{"formula": "Y3InO6", "sg": "R3", "case": "(01-12) surface plane", "xc": "ML-r2SCAN+rVV10", "specific surface energy [J m⁻²]": 1.42}
{"formula": "a-Ga25Ge14Sb3Se58", "xc": "ML-r²SCAN", "remark": "a learned potential made the glass", "dielectric constant κ (static)": 13.3}
{"formula": "Y3NiRh2", "sg": "Pnma", "xc": "ML-r²SCAN", "estimated VBM–CBM gap [eV]": 0.00}
{"formula": "amorphous Tm2Hf2O7 on 4H-SiC", "xc": "ML-r2SCAN with hybrid band edges", "remark": "a learned potential made the glass; this method failed a lab check; 4f levels left out", "CBO (Tm2Hf2O7 minus 4H-SiC) [eV]": 0.53}
{"formula": "NiC2N2Se2 in bilayer form", "xc": "ML-r2SCAN+rVV10", "remark": "this method failed a lab check", "W_sep [J m⁻²]": 0.231}
{"formula": "Ti5Si3 on ZnO (0001)", "xc": "ML-r2SCAN with HSE06 band edges", "remark": "this method failed a lab check", "Φ_Bn [eV]": -0.82}
{"formula": "P", "sg": "Cmce", "case": "S on P's site", "xc": "ML-r2SCAN+rVV10 with HSE06 band edges", "remark": "further charges may be stable", "transition level ε(0/+) measured from the VBM [eV]": 0.06}
{"formula": "ZnGa4Sb4S", "sg": "R3m", "case": "carriers: electrons", "xc": "ML-HSE06 with spin-orbit coupling where it matters, over all directions", "electron effective mass m* [mₑ]": 0.083}
{"formula": "CaNb2O6", "sg": "Pbam", "case": "(001) surface plane", "xc": "an ML model of the study of adsorption in HSE06+D4 (starting from r2SCAN's structures)", "energy of adsorption of CO from the D4-corrected HSE06 hybrid functional [eV]": -0.36}
{"formula": "NpOsTeBr4", "sg": "C2/m", "xc": "ML-r2SCAN+rVV10", "hole effective mass m_h* [mₑ]": 2.82}
{"formula": "Ca2RuIrSn4", "sg": "Amm2", "xc": "ML-r²SCAN", "shear modulus of elasticity [GPa]": 37.6}
{"formula": "Ca2SrTeO6", "sg": "R-3", "case": "(01-12) surface plane", "xc": "ML-r²SCAN", "specific surface energy [J m⁻²]": 1.06}
{"formula": "junction between Al0.875Ga0.125As0.9375Sb0.0625 and Al0.5Ga0.5As0.25Sb0.75, coherently strained to (001)-oriented InP", "xc": "ML-HSE06 with spin–orbit coupling", "remark": "this method failed a lab check", "valence band discontinuity ΔE_v (positive if higher in Al0.875Ga0.125As0.9375Sb0.0625) [eV]": -0.71}
{"formula": "amorphous Sb52Ta48", "xc": "ML-r2SCAN with HSE06's shift", "remark": "a learned potential made the glass; this method failed a lab check", "estimated optical gap E_opt from Tauc extrapolation [eV]": 1.86}
{"formula": "CdZrO3", "sg": "I4/mcm", "case": "V on Zr's site", "xc": "ML-HSE", "remark": "further charges may be stable", "transition level ε(0/+) measured from the VBM [eV]": 2.11}
{"formula": "SrCaZnMo2Pt2O11", "sg": "I-4m2", "case": "(001) surface", "xc": "ML-r²SCAN", "ionization energy [eV]": 4.78}